| formula | symmetry | theory | interband ε2 (1.5 eV) |
|---|---|---|---|
| Pt2CuAg6 | C2/m, no. 12 | ML-DFT-r2SCAN | 14.7 |
| GaTaSe2 | P6_3/mmc, no. 194 | ML-DFT-r2SCAN | 9.0 |
| PtLiIn4 | P4/mmm | ML-DFT-r2SCAN | 15.0 |
| ScGa3Al2 | P-3m1, no. 164 | ML-DFT-r2SCAN | 50.0 |
| In12MgCu6 | Im-3, no. 204 | ML-DFT-r2SCAN | 39.5 |
| Al3ZnGa8Pd20 | P4/mmm, no. 123 | ML-DFT-r2SCAN | 23.0 |
| PdFe3Se8 | C2/m | ML-r²SCAN+rVV10 | 21.4 |
| La4AgYO | Cmcm | ML-DFT-r2SCAN | 26.3 |
| La3Y3Sn2PdPt6 | C2/m, no. 12 | ML-DFT-r2SCAN | 20.5 |
| YMgSc4 | P6/mmm, no. 191 | ML-DFT-r2SCAN | 21.3 |
| Mg4Pd | Ibam, no. 72 | ML-DFT-r2SCAN | 22.1 |
| LaOs4P4 | P4/mmm, no. 123 | ML-DFT-r2SCAN | 14.3 |